Approximate values: calculated results with some random noise added.

The approximate r2SCAN+rVV10 with HSE06 band edges conduction band offset Ec(HfSiO4) − Ec(GdNbO4) for GdNbO4(010) (C2/c) with a HfSiO4(110) (I4_1/amd) overlayer (remark: 4f levels left out) is 1.68 eV.
Evaluating the conduction band offset Ec(HfO2) − Ec(Ge2As2Te5) for Ge2As2Te5(0001) (P-3m1) with a HfO2(101) (P4_2/nmc) overlayer with approximate r2SCAN+rVV10 with HSE06 band edges gives about 3.31 eV.
Property: conduction band offset Ec(Lu2O3) − Ec(ScAlN2); system: ScAlN2(010) (Pmc2_1) [wurtzite (10-10)] with a Lu2O3(100) (Ia-3) overlayer; approximate r2SCAN+rVV10 with HSE06 band edges value: 0.43 eV.
We consider RbHoS2(0001) (R-3m) with a PrOI(001) (P4/nmm) overlayer (remark: 4f levels left out), for which the approximate r2SCAN+rVV10 with HSE06 band edges conduction band offset Ec(PrOI) − Ec(RbHoS2) is -2.89 eV.
For the conduction band offset Ec(HfS3) − Ec(YF3) of YF3(010) (Pnma) with a HfS3(001) (P2_1/m) overlayer, approximate r2SCAN+rVV10 with HSE06 band edges yields -4.2 eV.
When F-43m InP(110) on I-42d ZnSiAs2(101) is treated with approximate r2SCAN+rVV10 with HSE06 band edges, the conduction band offset Ec(InP) − Ec(ZnSiAs2) is -0.42 eV.
With approximate r2SCAN+rVV10 with HSE06 band edges, the conduction band offset Ec(Si) − Ec(Ba2BiSbO6) for Ba2BiSbO6(01-12) (R-3) with a Si(100) (Fd-3m) overlayer is -0.73 eV.
